Surrogate-model predictions

A nearest-neighbor pair of Al at a C site and Ag at a C site in 4H-SiC was studied in surrogate HSE06 (remark: shallow levels aren't counted), where its transition level above valence band (-1/-2) equals 1.97 eV.